ML-RPBE gives a (31-2) slab of Mg9Ta3Nb2B12W4 in Cm a ΔE_N (RPBE) of -1.59 eV.
an ML model of the study of adsorption in HSE06 (starting from r²SCAN's structures) predicts that the (113) surface of Ca3MgZn4 in P4/mmm has an E_ads(H) from HSE06 of -0.48 eV.
an ML model of the study of adsorption in HSE06 (starting from r²SCAN's structures) gives the (001) surface of Sc2FeAg in P4/mmm an E_ads(S) from HSE06 of -3.61 eV.
an ML model of the study of adsorption in HSE06+D4 (starting from r²SCAN+rVV10's structures) predicts that a (0001) slab of MnFeCo2Al4 in R-3m has an adsorption energy of sulfur from HSE06 with the D4 dispersion correction of -2.24 eV.
an ML model of the study of adsorption in HSE06+D4 (starting from r²SCAN's structures) predicts that a (101) slab of Hf3AlTc2 in P4/mmm has a ΔE_ads(CO) at the HSE06-D4 level of -3.04 eV.
ML-RPBE gives a (001) slab of NbMo7 in P4/mmm a DFT-RPBE HCOO adsorption energy of -2.29 eV.
ML-RPBE gives a (10-11) slab of GdTaSi in P6_3/mmc a ΔE_H (RPBE) of -1.06 eV.
ML-BEEF-vdW, on RPBE's structures gives a (31-1) slab of HfPd2Au2 in C2/m a ΔE_ads of H* (DFT, BEEF-vdW) of -0.18 eV.
ML-RPBE predicts that a (010) slab of Ho2Zn3TeMo3C3 in Pmmn has a ΔE_O (RPBE) of -0.89 eV.
ML-RPBE predicts that a (100) slab of Ti4Fe4Ge7 in I4/mmm has a ΔE_H (RPBE) of -0.75 eV.
an ML model of the study of adsorption in HSE06 (starting from r²SCAN+rVV10's structures) gives a (110) slab of Zn7Pd3 in C2/m a ΔE_ads(CO) at the HSE06 level of -0.58 eV.
ML-RPBE predicts that the (0001) surface of Ti2V3Hg2C4 in P-3m1 has a ΔE_Cl (RPBE) of -0.10 eV.
ML-RPBE predicts that a (101) slab of In2PtSi in I4/mcm has a ΔE_H (RPBE) of -0.03 eV.
ML-RPBE gives a (101) slab of NaZn3InS5 in C222_1 a ΔE_O (RPBE) of 2.04 eV.
ML-RPBE gives a (10-10) slab of Ni3Tl in P6_3/mmc a DFT-RPBE CO adsorption energy of -1.53 eV.
ML-BEEF-vdW, on RPBE's structures gives a (001) slab of Si2SeH2 in I4/mmm a ΔE_ads of H* (DFT, BEEF-vdW) of 0.86 eV.